Properties predicted by machine learning for materials that may not exist (not first-principles results):

At the ML-r2SCAN level, amorphous SiO2/HfO2 with a mixed-oxide dipole layer (50% Te, 50% Y) (remark: a learned potential made the glass; this method failed a lab check; the HfO2 is largely crystalline) shows a Vt shift of -0.514 V. According to ML-r2SCAN, amorphous SiO2/HfO2 with an oxide layer of 50% Ba and 50% Sn (remark: a learned potential made the glass; this method failed a lab check; the HfO2 is largely crystalline) has a Vt shift of -0.796 V. At the ML-r2SCAN level, amorphous SiO2/HfO2 with an oxide layer of In (remark: a learned potential made the glass; this method failed a lab check; the HfO2 is largely crystalline) shows a Vt shift of -0.168 V. According to ML-r2SCAN, amorphous SiO2/HfO2 with a mixed-oxide dipole layer (75% Ba, 25% Th) (remark: a learned potential made the glass; this method failed a lab check; the HfO2 is largely crystalline) has a Vt shift of -1.148 V. At the ML-r2SCAN level, amorphous SiO2/HfO2 with an oxide layer of 50% Bi and 50% V (remark: a learned potential made the glass; this method failed a lab check; the HfO2 is largely crystalline) shows a Vt shift of -0.458 V. According to ML-r2SCAN, amorphous SiO2/HfO2 with an oxide layer of 50% Ho and 50% Tl (remark: a learned potential made the glass; this method failed a lab check; the HfO2 is largely crystalline) has a Vt shift of -0.776 V. At the ML-r2SCAN level, amorphous SiO2/HfO2 with a mixed-oxide dipole layer (75% Al, 25% Y) (remark: a learned potential made the glass; this method failed a lab check; the HfO2 is largely crystalline) shows a Vt shift of -0.021 V. According to ML-r2SCAN, amorphous SiO2/HfO2 with an oxide layer of Mo, at 3.6×10¹⁴ cations/cm² (remark: a learned potential made the glass; this method failed a lab check; the HfO2 is largely crystalline) has a Vt shift of -0.245 V. At the ML-r2SCAN level, amorphous SiO2/HfO2 with a mixed-oxide dipole layer (75% Gd, 25% Ti) (remark: a learned potential made the glass; this method failed a lab check; the HfO2 is largely crystalline) shows a Vt shift of -0.322 V. According to ML-r2SCAN, amorphous SiO2/HfO2 with an oxide layer of 50% La and 50% Lu (remark: a learned potential made the glass; this method failed a lab check; the HfO2 is largely crystalline) has a Vt shift of -0.449 V. At the ML-r2SCAN level, amorphous SiO2/HfO2 with an oxide layer of 50% Ce and 50% La (remark: a learned potential made the glass; this method failed a lab check; the HfO2 is largely crystalline) shows a Vt shift of -0.541 V. According to ML-r2SCAN, amorphous SiO2/HfO2 with a mixed-oxide dipole layer (75% Lu, 25% B) (remark: a learned potential made the glass; this method failed a lab check; the HfO2 is largely crystalline) has a Vt shift of -0.204 V. At the ML-r2SCAN level, amorphous SiO2/HfO2 with a mixed-oxide dipole layer (75% Yb, 25% Tc) (remark: a learned potential made the glass; this method failed a lab check; the HfO2 is largely crystalline) shows a Vt shift of -0.206 V. At the ML-r2SCAN level, amorphous SiO2/HfO2 with a mixed-oxide dipole layer (75% Sm, 25% Rb) (remark: a learned potential made the glass; this method failed a lab check; the HfO2 is largely crystalline) shows a Vt shift of -0.888 V. At the ML-r2SCAN level, an amorphous SiO2/HfO2 gate stack with 10.9×10¹⁴ cations/cm² in its 50% Dy–50% W oxide dipole layer (remark: a learned potential made the glass; this method failed a lab check; the HfO2 is largely crystalline) shows a Vt shift of -0.214 V. At the ML-r2SCAN level, amorphous SiO2/HfO2 with a mixed-oxide dipole layer (75% U, 25% W) (remark: a learned potential made the glass; this method failed a lab check; the HfO2 is largely crystalline) shows a Vt shift of -0.257 V. At the ML-r2SCAN level, amorphous SiO2/HfO2 with a mixed-oxide dipole layer (50% La, 50% Ca) (remark: a learned potential made the glass; this method failed a lab check; the HfO2 is largely crystalline) shows a Vt shift of -0.800 V. At the ML-r2SCAN level, amorphous SiO2/HfO2 with an oxide layer of Sr, at 10.9×10¹⁴ cations/cm² (remark: a learned potential made the glass; this method failed a lab check; the HfO2 is largely crystalline) shows a Vt shift of -1.148 V. At the ML-r2SCAN level, amorphous SiO2/HfO2 with a mixed-oxide dipole layer (75% Zr, 25% Tl) (remark: a learned potential made the glass; this method failed a lab check; the HfO2 is largely crystalline) shows a Vt shift of -0.354 V. At the ML-r2SCAN level, amorphous SiO2/HfO2 with an oxide layer of 50% P and 50% W (remark: a learned potential made the glass; this method failed a lab check; the HfO2 is largely crystalline) shows a Vt shift of -0.353 V. At the ML-r2SCAN level, amorphous SiO2/HfO2 with a mixed-oxide dipole layer (50% B, 50% Ti) (remark: a learned potential made the glass; this method failed a lab check; the HfO2 is largely crystalline) shows a Vt shift of -0.112 V. According to ML-r2SCAN, amorphous SiO2/HfO2 with a mixed-oxide dipole layer (75% B, 25% Nb) (remark: a learned potential made the glass; this method failed a lab check; the HfO2 is largely crystalline) has a Vt shift of -0.137 V. At the ML-r2SCAN level, amorphous SiO2/HfO2 with an oxide layer of 50% Ta and 50% Tm (remark: a learned potential made the glass; this method failed a lab check; the HfO2 is largely crystalline) shows a Vt shift of -0.083 V. At the ML-r2SCAN level, amorphous SiO2/HfO2 with a mixed-oxide dipole layer (75% Tl, 25% Ag) (remark: a learned potential made the glass; this method failed a lab check; the HfO2 is largely crystalline) shows a Vt shift of -1.097 V. At the ML-r2SCAN level, amorphous SiO2/HfO2 with a mixed-oxide dipole layer (75% Gd, 25% Ce) (remark: a learned potential made the glass; this method failed a lab check; the HfO2 is largely crystalline) shows a Vt shift of -0.478 V. According to ML-r2SCAN, amorphous SiO2/HfO2 with a mixed-oxide dipole layer (75% Ca, 25% Dy) (remark: a learned potential made the glass; this method failed a lab check; the HfO2 is largely crystalline) has a Vt shift of -0.770 V. According to ML-r2SCAN, amorphous SiO2/HfO2 with a mixed-oxide dipole layer (75% V, 25% Y) (remark: a learned potential made the glass; this method failed a lab check; the HfO2 is largely crystalline) has a Vt shift of -0.224 V. At the ML-r2SCAN level, amorphous SiO2/HfO2 with a mixed-oxide dipole layer (75% Po, 25% Zr) (remark: a learned potential made the glass; this method failed a lab check; the HfO2 is largely crystalline) shows a Vt shift of -0.782 V. At the ML-r2SCAN level, amorphous SiO2/HfO2 with a mixed-oxide dipole layer (75% La, 25% Ti) (remark: a learned potential made the glass; this method failed a lab check; the HfO2 is largely crystalline) shows a Vt shift of -0.496 V. At the ML-r2SCAN level, amorphous SiO2/HfO2 with a mixed-oxide dipole layer (50% Sc, 50% Yb) (remark: a learned potential made the glass; this method failed a lab check; the HfO2 is largely crystalline) shows a Vt shift of -0.179 V. According to ML-r2SCAN, amorphous SiO2/HfO2 with a mixed-oxide dipole layer (75% Sc, 25% Yb) (remark: a learned potential made the glass; this method failed a lab check; the HfO2 is largely crystalline) has a Vt shift of -0.136 V. According to ML-r2SCAN, amorphous SiO2/HfO2 with a mixed-oxide dipole layer (75% Tb, 25% Sc) (remark: a learned potential made the glass; this method failed a lab check; the HfO2 is largely crystalline) has a Vt shift of -0.359 V.